TiSiTe4 (Cmc2_1) by ML-r2SCAN+rVV10 -> average sound velocity 2.11 km/s
MnCu5 (Cmmm) by ML-r2SCAN -> average sound velocity 2.84 km/s
SnFe2Pt (P4/mmm) by ML-r2SCAN -> average sound velocity 2.30 km/s
NiIr2Pd (R-3m) by ML-r2SCAN -> average sound velocity 3.18 km/s
ordered Cd0.5Zn0.5Te0.5Se0.5 (R3m) by ML-r2SCAN+rVV10 -> average sound velocity 2.06 km/s
K4Ba12Hf8PaTa3O40 (P4/mmm) by ML-r2SCAN -> average sound velocity 3.70 km/s
LaRu2Zn3 (P6/mmm) by ML-r2SCAN -> average sound velocity 2.44 km/s
Ba2Sr4Lu3Mn6Cu3 (P-42m) by ML-r2SCAN -> average sound velocity 1.92 km/s
Ta3Ti4Mo3C7 (R-3m) by ML-r2SCAN -> average sound velocity 4.74 km/s
Ti4PTe5 (C2/m) by ML-r2SCAN+rVV10 -> average sound velocity 2.73 km/s
Ag2RuGa2 (C2/c) by ML-r2SCAN -> average sound velocity 2.34 km/s
RbFe(SeO4)(OH) (P2_1/c) by ML-r2SCAN+U -> average sound velocity 2.50 km/s